Machine-learning estimates, not calculations

Task: estimate the ML-predicted HSE06 result for the manganese interstitial adjacent to the vanadium interstitial in β-Si3N4 (remark: shallow levels aren't counted).
Answer: trap depth Ec − Et (0/−1) 1.04 eV

Q: What does ML-estimated HSE give for Ca on Zn's site next to interstitial vanadium (V, which isn't a vacancy) in wurtzite ZnO in P63mc?
A: The complex binding energy (Ca_Zn^0 + vanadium_i^+2 → (Ca_Zn-vanadium_i)^+2, positive = bound) is 0.13 eV.

Task: estimate the estimated HSE06 result for the Se_O-Sr_Si pair in α-quartz SiO2.
Answer: binding energy (attraction positive) for Se_O(+1) + Sr_Si(+1) → Se_O–Sr_Si(+2) 4.91 eV

Q: What does ML-r2SCAN give for Ru interstitial in the +1 charge state in zinc-blende ZnSe?
A: The migration barrier is 0.49 eV.

Q: What does estimated HSE06 give for a substitutional vanadium dopant complexed with an interstitial carbon atom in α-Ge?
A: The E_b (positive = bound) for vanadium(Ge) (q = -1) + C(i) (q = +1) ⇌ (vanadium(Ge)–C(i)) (q = 0) is 1.4 eV.

Q: What does surrogate HSE06 give for the Zn_Ga-O_i pair in β-Ga2O3?
A: The E_B (neutral) is 1.29 eV.

Q: What does estimated HSE06 give for a nearest-neighbor pair of W at a Zr site and Li in place of one Zr atom in Hf0.5Zr0.5O2 in hafnia's polar orthorhombic form, with Hf and Zr in alternate (001) planes?
A: The energy lowering upon pairing, Li_Zr(-3) + W_Zr(+2) → Li_Zr–W_Zr(-1) is 1.32 eV.

Task: estimate the estimated HSE06 result for interstitial N paired with a Na interstitial in alpha-Al2O3 (remark: shallow levels aren't counted).
Answer: E(0/-2) − E_VBM 7.88 eV

Task: estimate the ML-estimated HSE06 result for a nearest-neighbor pair of a Ta atom occupying a Be site and Cd substituting for Be in bromellite (BeO) (remark: shallow levels aren't counted).
Answer: +3/+2 level, VBM-referenced 3.16 eV

Q: What does ML-predicted HSE06 give for hafnium at a boron site paired with lanthanum on the boron site in BN in F-43m?
A: The fixed-charge binding energy for Hf_B(+1) + La_B(+1) → Hf_B–La_B(+2) is 0.25 eV.

Task: estimate the surrogate HSE06 result for a Cl_C substitution paired with Ti at a Si site in 4H-SiC.
Answer: reaction energy gain for Cl_C(+3) + Ti_Si(0) → Cl_C–Ti_Si(+3) 0.95 eV

Q: What does ML-predicted HSE06 give for a nearest-neighbor pair of W substituting for Al and Ti in place of one Al atom in wurtzite AlN?
A: The equilibrium binding energy at mid-gap is -0.36 eV.

Q: What does ML-r2SCAN give for Nb in interstitial configuration in charge state +2 in Si2N2O in Cmc21 (orthorhombic)?
A: The long-range migration barrier is 0.92 eV.

Task: estimate the estimated HSE06 result for N at an O site beside Li at a Mg site in rock-salt MgO (remark: shallow levels aren't counted).
Answer: position of the 0/-1 level above the VBM 1.74 eV

Q: What does surrogate r2SCAN give for the 0 state of the S interstitial in La2O3 (hexagonal)?
A: The diffusion barrier is 0.89 eV.

Q: What does ML-estimated HSE06 give for an interstitial O atom with a single Re atom replacing Hf as its nearest neighbour in monoclinic HfO2?
A: The binding energy (attraction positive) for Re_Hf(0) + O_i(-2) → Re_Hf–O_i(-2) is 0.23 eV.

Task: estimate the estimated HSE06 result for a H_i interstitial next to a Mn interstitial in sphalerite-type CdTe.
Answer: binding energy, neutral complex from neutral partners 1.14 eV

Task: estimate the ML-predicted HSE06 result for silicon on the boron site paired with tin on the boron site in cubic BAs in F-43m.
Answer: charge-neutral pair binding energy -0.38 eV

Q: What does estimated HSE06 give for a nearest-neighbor pair of Zn in place of one Sc atom and C at an O site in bixbyite Sc2O3?
A: The pair binding energy (C_O(+4) + Zn_Sc(-1) → C_O–Zn_Sc(+3)) is 3.02 eV.

Task: estimate the surrogate r2SCAN result for vacancy-assisted Ta on Al sites (with V_Al) in charge state -2 in AlAs in F-43m (zinc-blende).
Answer: activation energy for migration 2.08 eV

Task: estimate the surrogate HSE06 result for the first-neighbour pair formed by a single N atom replacing O and a vacancy left by a missing Zr atom in monoclinic ZrO2 in P21/c (remark: shallow levels aren't counted).
Answer: 0/-2 thermodynamic level (from VBM) 2.83 eV

Task: estimate the estimated HSE06 result for the Ti-on-Ga substitution next to Ti on the Ga sublattice in CuAu-I ordered InGaAs2 in P-4m2 (an ordered alloy).
Answer: binding energy (positive if they attract) (between neutral defects) -0.26 eV

Task: estimate the surrogate DFT-HSE06 result for a defect pair of Sb on the W site and a vanadium interstitial defect in 2H-WSe2 (remark: shallow levels aren't counted).
Answer: trap level E_t − E_v (0/+) 1.25 eV

Task: estimate the estimated HSE06 result for Ge on Si's site next to H on Si's site in diamond cubic Si in Fd-3m.
Answer: binding energy of the neutral pair 0.2 eV

Task: estimate the surrogate HSE06 result for one B atom in place of a host C atom in the first coordination shell of the F interstitial in diamond (remark: shallow levels aren't counted).
Answer: transition level above valence band (-1/-2) 1.68 eV

Q: What does ML-HSE06 give for the F_O-N_i pair in rutile TiO2 (remark: shallow levels aren't counted)?
A: The distance of the +1/0 level below the conduction band is 1.45 eV.

Q: What does ML-estimated HSE06 give for the Ga_As-F_i pair in zinc-blende GaAs (remark: shallow levels aren't counted)?
A: The (+1/0) level measured from the valence band maximum is 0.29 eV.

Task: estimate the estimated HSE06 result for C on O's site next to Cl on O's site in cuprite (Cu2O) (remark: shallow levels aren't counted).
Answer: (0/-1) level measured from the valence band maximum 1.35 eV

Task: estimate the ML-predicted r2SCAN result for the +3 state of W in interstitial configuration in MoS2 (bulk 2H).
Answer: energy barrier for diffusion (excluding formation) 1.45 eV

Task: estimate the estimated HSE06 result for Sc at a site normally held by Al and Hf occupying one Al site on neighbouring sites in rhombohedral LaAlO3.
Answer: binding energy (positive if they attract) (Hf_Al(+1) + Sc_Al(+1) → Hf_Al–Sc_Al(+2)) -0.02 eV

Q: What does ML-estimated r2SCAN give for Cu on the Au site paired with a Au vacancy in Au in Fm-3m (fcc)?
A: The migration energy is 0.52 eV.

Q: What does surrogate HSE06 give for a Ti_Hf substitution beside beryllium substituting for hafnium in hafnon, HfSiO4?
A: The binding energy (positive if they attract) (between neutral defects) is 0.33 eV.